BiHfTaO6 (Pna21), (110) surface, from the bulk band edges | ML-DFT-r2SCAN | ionization potential 6.43 eV
Th2Bi3Te (P4mm) | ML-r2SCAN+rVV10 | bulk elastic modulus 72 GPa
Cu5Co6Ge (copper cobalt germanide) (Immm), neutral cobalt vacancy (V_Co), under cobalt-rich conditions | ML-DFT-r2SCAN | formation energy E_f 0.76 eV
YBiS3 (yttrium bismuth sulfide) (Pnma), titanium substitutional on bismuth (Ti_Bi) | ML-r2SCAN+rVV10 with HSE06 band edges (remark: further charges may be stable) | ε(0/-1) − Ev 1.92 eV
SrHfO3/LaScO3 on SrTiO3(001) | an ML model of a dielectric-dependent hybrid+SOC (remark: this method failed a lab check) | valence band offset Ev(SrHfO3) − Ev(LaScO3) -0.54 eV
La(111) on ZrO2(100) (polar orthorhombic hafnia structure) | ML-r2SCAN+rVV10 with HSE06 band edges | n-type Schottky barrier 0.97 eV
Mg6Al3Sb2AsN12 (Pnma) | ML-DFT-r2SCAN | directionally averaged lattice thermal conductivity κl at 300 K for a monoisotopic composition (Peierls–Boltzmann equation, r2SCAN) 29.3 W m-1 K-1
Ag3Sc2O4 (silver scandium oxide) (R-3m) | ML-DFT-r2SCAN | estimated electronic band gap 0.00 eV